A fitted model's guesses for real and hypothetical materials (not calculations)

ML-r2SCAN+rVV10 gives B1 ErAs(100) deposited on α-Tl(0001) a work function of ErAs minus that of Tl of 0.5 eV.
ML-r2SCAN+rVV10 predicts that monoclinic Sr2Ru3O10(100) deposited on CsCl-type TiRe(110) has a work function of Sr2Ru3O10 minus that of TiRe of -0.5 eV.
ML-r2SCAN+rVV10 predicts that monoclinic TaSe3(001) deposited on TiSi2(010) [Fddd] has a work function of TaSe3 minus that of TiSi2 of 1.1 eV.
ML-r2SCAN+rVV10 predicts that P21/m MoTe2(001) on Fm-3m LaS(100) has a work function of MoTe2 minus that of LaS of 2.6 eV.
ML-r2SCAN+rVV10 predicts that tetragonal Zr2Si(211) deposited on face-centered cubic Au(111) has a work function of Zr2Si minus that of Au of -1.2 eV.
ML-r2SCAN+rVV10 gives hexagonal Zr3Al3C5(0001) deposited on NaCl-type TbAs(100) a work function of Zr3Al3C5 minus that of TbAs of -1.1 eV.
ML-r2SCAN+rVV10 predicts that face-centered cubic Al(111) deposited on orthorhombic TiSi(210), coincidence cell 3 has a work function of Al minus that of TiSi of -0.3 eV.
ML-r2SCAN+rVV10 predicts that Fd-3m MgCu2(110) on Fm-3m HoTe(100) has a work function of MgCu2 minus that of HoTe of 0.9 eV.